Machine-learning estimates, not calculations

Formula; Functional; Remark; Result
Pnma ZrGe(010) on P63/mmc Ti2AlC(0001); ML-estimated r2SCAN+rVV10; -; work of interfacial separation 3.46 J/m^2
Pm-3m Sc3InN(100) on Pm-3n V3Si(100); ML-estimated r2SCAN+rVV10; -; work of interfacial separation 3.89 J/m^2
R-3c Ni3C(01-12) on Pm-3m YPd3(111); ML-estimated r2SCAN+rVV10; -; work of interfacial separation 3.47 J/m^2
film of Fe2B(001) (I4/mcm) on InTaO4(110) (P2/c); ML-estimated r2SCAN+rVV10; this method failed a lab check: work of separation; work of interfacial separation 1.81 J/m^2
film of ScAl3(110) (Pm-3m) on BaAgSb(10-10) (P6_3/mmc); ML-estimated r2SCAN+rVV10; this method failed a lab check: work of separation; work of interfacial separation 1.1 J/m^2
film of KN3(001) (I4/mcm) on KAuO2(010) (Pmmm); ML-estimated r2SCAN+rVV10; -; work of interfacial separation 0.23 J/m^2
film of Bi2Se3(0001) (R-3m) on AlAs(111)B (F-43m); ML-estimated r2SCAN+rVV10; -; work of interfacial separation 0.34 J/m^2
film of CrB(021) (Cmcm) on HfIr3(111) (Pm-3m); ML-estimated r2SCAN+rVV10; -; work of interfacial separation 6.25 J/m^2
film of Ti5Te4(110) (I4/m) on CdSnAs2(110) (I-42d); ML-estimated r2SCAN+rVV10; this method failed a lab check: work of separation; work of interfacial separation 0.74 J/m^2
film of TbMg(100) (Pm-3m) on K2SO4(001) (Pnma); ML-estimated r2SCAN+rVV10; this method failed a lab check: work of separation; work of interfacial separation 0.67 J/m^2
Cd(0001) on Mo2C(101) (ζ-Fe2N structure); ML-estimated r2SCAN+rVV10; this method has passed no lab check, and failed one on pairs that react; work of separation (WoS) 2.2 J/m^2
film of Sc4C3(100) (I-43d) on BaSnF6(10-10) (R-3); ML-estimated r2SCAN+rVV10; -; work of interfacial separation 2.68 J/m^2
film of MoP(10-10) (P-6m2) on TbNiSb(110) (F-43m); ML-estimated r2SCAN+rVV10; this method failed a lab check: work of separation; work of interfacial separation 2.34 J/m^2
film of Cr3C2(101) (Pnma) on KZnF3(110) (Pm-3m); ML-estimated r2SCAN+rVV10; this method failed a lab check: work of separation; work of interfacial separation 0.9 J/m^2
film of NbB2(10-11) (P6/mmm) on CdZnTe2(100) (P-4m2) [zincblende (110)]; ML-estimated r2SCAN+rVV10; this method failed a lab check: work of separation; work of interfacial separation 0.93 J/m^2
Pnma ZrPtGe(001) on P63/m Nb3Se4(10-10); ML-estimated r2SCAN+rVV10; -; work of interfacial separation 1.65 J/m^2